compound  symmetry  case  functional  remark  result
glassy Mg0.78Si0.22O1.22  -  -  ML-DFT (r2SCAN)  a learned potential made the glass  ΔE_f -2.87 eV/atom
C3N21Nb16Re8  P-62m, no. 189  -  ML-DFT (r2SCAN)  -  G 209 GPa
HfLaN3Ta  P21/m, no. 11  neutral N monovacancy, nitrogen-rich environment  ML-DFT (r2SCAN)  -  E_form 3.51 eV
Ge2Ni9W  P4/mmm, no. 123  -  ML-DFT (r2SCAN)  -  predicted energy gap 0.00 eV
glassy As28S57Si15  -  -  ML-hybrid DFT (HSE06)  a learned potential made the glass  predicted E_g excluding tail states 2.95 eV
P3Sr2  Immm, no. 71  -  ML-r2SCAN+rVV10  -  heat of formation -1.05 eV/atom
B2Co2Na  I4/mmm, no. 139  -  ML-DFT (r2SCAN)  -  heat of formation -0.02 eV/atom
LaH2 (110) on an Au (111) substrate  -  -  ML-r2SCAN+rVV10  this method failed a lab check  separation work 2.11 J/m^2